Estimated by a model fitted to DFT

* 4H-SiC, nearest-neighbor pair of scandium replacing a silicon atom and substitutional chlorine on the carbon sublattice: estimated HSE06 (remark: shallow levels aren't counted) E(+2/+1) − E_VBM 2.3 eV
* rhombohedral perovskite LaAlO3, first-neighbour pair formed by Mg on the Al sublattice and a single K interstitial: ML-estimated HSE06 (remark: shallow levels aren't counted) transition level above valence band (+1/0) 0.2 eV
* zinc-blende AlAs, single In atom replacing Al and a single Ta atom replacing Al on neighbouring sites: ML-predicted HSE06 (remark: shallow levels aren't counted) transition level above valence band (+2/+1) 0.91 eV
* diamond cubic Si [Fd-3m], single Ag atom replacing Si with substitutional Sb on the Si site as its nearest neighbour: surrogate HSE06 (remark: shallow levels aren't counted) transition level above valence band (0/-1) 0.79 eV
* 2H-WS2, Ta_W-Y_W complex: surrogate HSE06 (remark: shallow levels aren't counted) ε(-2/-3) − E_V 1.17 eV
* rutile SnO2 [P42/mnm], interstitial Cu beside Si on the Sn site: estimated HSE06 (remark: shallow levels aren't counted) +3/+2 charge-state transition energy above the VBM 0.23 eV
* β-Si3N4, Ge occupying one Si site paired with the Li_i defect at nearest-neighbour distance: estimated HSE06 (remark: shallow levels aren't counted) -1/-3 thermodynamic level (from VBM) 5.68 eV
* corundum (Al2O3), nearest-neighbor pair of a C atom occupying an O site and an As atom occupying an O site: ML-HSE06 (remark: shallow levels aren't counted) location of ε(0/-1) above the valence band edge 4.17 eV
* Hf0.5Zr0.5O2 in hafnia's polar orthorhombic form, with Hf and Zr in alternate (001) planes, Lu on Zr's site next to Zr on Hf's site: ML-estimated HSE06 (remark: shallow levels aren't counted) transition level above valence band (-2/-3) 5.57 eV
* monoclinic HfO2, tungsten on the hafnium site next to an extra, interstitial hafnium atom: ML-estimated HSE06 (remark: shallow levels aren't counted) energy of the +1/0 transition above the valence band top 4.37 eV
* diamond, H-on-C substitution adjacent to F occupying one C site: surrogate HSE06 (remark: shallow levels aren't counted) (+2/+1) level measured from the valence band maximum 0.45 eV
* c-BN, nearest-neighbour configuration of the Hf_B substitutional defect and the P-on-N substitution: ML-estimated HSE06 (remark: shallow levels aren't counted) (+3/+2) level measured from the valence band maximum 0.17 eV
* anatase TiO2 [I41/amd], nearest-neighbor pair of an extra, interstitial Co atom and Be replacing a Ti atom: estimated HSE06 (remark: shallow levels aren't counted) thermodynamic 0/-1 level above the valence band 3.24 eV
* wurtzite BeO, substitutional W on the Be site next to a single Sc atom replacing Be: surrogate HSE06 (remark: shallow levels aren't counted) E(-1/-2) − E_VBM 8.29 eV
* tetragonal SrTiO3, Mn occupying one Sr site directly beside Cd substituting for Ti: ML-predicted HSE06 (remark: shallow levels aren't counted) ε(+3/+2) referenced to the valence band edge 0.34 eV
* sinoite (Si2N2O), C on N's site next to Na on Si's site: ML-HSE06 (remark: shallow levels aren't counted) position of the +1/0 level above the VBM 1.24 eV
* fluorite CaF2, P_F substitution paired with an extra, interstitial chromium atom: estimated HSE06 (remark: shallow levels aren't counted) -1/-2 charge-state transition energy above the VBM 7.67 eV
* bixbyite In2O3, one Be atom in place of a host In atom immediately neighbouring Zn occupying one In site: estimated HSE06 (remark: shallow levels aren't counted) thermodynamic 0/-1 level above the valence band 1.6 eV
* wurtzite GaN [P63mc], Zn in place of one Ga atom next to interstitial Cu: estimated HSE06 (remark: shallow levels aren't counted) energy of the +1/0 transition above the valence band top 1.21 eV
* wurtzite ZnO, Hf-on-Zn substitution as a nearest neighbour of Cu on the Zn sublattice: ML-HSE06 (remark: shallow levels aren't counted) transition level for +2/+1 relative to the VBM 1.87 eV
* wurtzite AlN [P63mc], Hf on the Al site paired with substitutional Si on the N sublattice: ML-HSE06 (remark: shallow levels aren't counted) location of ε(0/-1) above the valence band edge 5.32 eV
* CuAu-type InGaAs2, 1NN complex of C on the As sublattice with Sr at a site normally held by Ga, an ordered alloy: ML-predicted HSE06 (remark: shallow levels aren't counted) transition level for -1/-2 relative to the VBM 0.5 eV
* alpha-quartz SiO2, Na on Si's site next to interstitial Li: surrogate HSE06 (remark: shallow levels aren't counted) 0/-1 level, VBM-referenced 2.3 eV
* rutile GeO2 [P42/mnm], complex of the O vacancy and a Mn interstitial: ML-predicted HSE06 (remark: shallow levels aren't counted) transition level above valence band (+5/+4) 0.55 eV